# Learned estimates of DFT results for known or invented materials (not calculations)

When SeO (selenium monoxide) in P1 is calculated with ML-r2SCAN+rVV10, the max. phonon frequency is 848 cm-1.

We ran ML-r2SCAN+rVV10 on a-In25.6Al9.2Ga5.2O60 (remark: a learned potential made the glass) and found that its mean cationic coordination number ⟨CN⟩ is 5.22.

We ran ML-r2SCAN+rVV10 on In (110) [I4/mmm] deposited on GaAs (110) [F-43m] and found that its minimum atom–atom distance between film and substrate is 2.71 Å.

We ran ML-HSE06 hybrid DFT on a vanadium antisite on the Sb site in VSb3(PO4)6 in R3 (remark: further charges may be stable) and found that its (0/−1) charge transition level below the CBM is 1.42 eV.

We ran ML-r2SCAN+U on NiWO4 (nickel tungstate) in Imma (at a temperature of 300 K) and found that its v_median of heat-carrying phonons is 2.68 km/s.

We ran ML-r2SCAN, against HSE06's band edges on an interstitial H atom (H_i) in Ba3Pb9Bi4Br12 in R-3m and found that its energy separation between the deepest defect level and the nearest band edge is 0.302 eV.

We ran ML-r2SCAN+U on Ca2UO2(TaO4)2 in C2/m and found that its E_form (SOC) is -3.37 eV atom⁻¹.

We ran ML-r2SCAN meta-GGA on Mg3Cu2Si in Cmmm and found that its absorptive part of the interband relative permittivity at 0.5 eV is 64.

We ran ML-HSE06 hybrid DFT on C36H30Cl2MnO2P2 in P1 and found that its estimated min. direct gap is 4.00 eV.

When Ti8Mn6Te10Se9 in Pbcm is calculated with ML-r2SCAN+rVV10, the absorption cross section per unit volume of a small sphere in water from 400 to 700 nm is 11.8 μm²/μm³.

We ran ML-r2SCAN shifted to the HSE06 gap on LaBiO3 in C2/c and found that its long-wavelength birefringence is 0.053.

When TlH2SbO3Se in Cm is calculated with ML-r2SCAN shifted to the HSE06 gap, the lowest photon energy with direct absorption coefficient α_dir ≥ 1 μm⁻¹ is 3.17 eV.

We ran ML-r2SCAN meta-GGA on Ca6Ni2Ag in Immm and found that its D_calc is 3.05 g cm⁻³.

When C8H10Cd2Cl4O10S in P-1 is calculated with ML-r2SCAN+rVV10 shifted to the HSE06 gap, the static refractive index n(0) is 1.70.

We ran ML-r2SCAN meta-GGA on NbAg2GaSn in Imm2 and found that its DOS at E_F is 0.356 per eV per atom.

When Bi2O2(AlO3) in P4bm is calculated with ML-r2SCAN meta-GGA, the longitudinal wave velocity is 4.78 km/s.